Estimates, from a fitted model

For each compound: ML-estimated modulus of elasticity [GPa]; ML-estimated formation enthalpy [eV per atom]; ML-estimated compression modulus [GPa]; ML-estimated shear modulus [GPa]; ML-estimated melting point [kelvin]
Sm₂CaAl₂O₇ | 260 -3.65 173 110 2070
RuSi₂ | 274 -0.50 199 110 1839
tetragonal Mo₅SiC₂ (space group I4/mcm, No. 140) | 344 -0.23 285 130 2393
ZnZrNi₂Sb₂ | 128 -0.60 101 49 1375
SbCu₅ | 108 0.00 111 38 1098
Ba₁₄Cu₂C₄S₇ | 47.8 -1.28 38.6 19 1456
Eu₀.₈Sr₀.₂Co₂Sb₂ | 99 -0.52 58 40 1397
monoclinic Sr₂NiAs₂ (space group C2/m, No. 12) | 72 -0.96 52 28 1449